Machine-learning estimates, not calculations

ML-predicted r2SCAN+rVV10 run on orthorhombic PdSi(101) grown on cubic ScS(100) finished: work of separation = 1.46 J m⁻²
ML-predicted r2SCAN+rVV10 run on cubic YbHg(100) grown on B2 HoMg(100) finished: work of separation = 2.63 J m⁻²